Neural-network predictions for known or invented materials.

When the (1 1 1) surface of AuZn3 (No. 221) is calculated with ML-RPBE, the adsorption energy of H by RPBE is 0.4 eV.

When the (11-21) surface of BaGa6Pt4 (No. 187) is calculated with an ML model of the study of adsorption in HSE06 (starting from r2SCAN's structures), the adsorption energy of OH by HSE06 is -0.8 eV.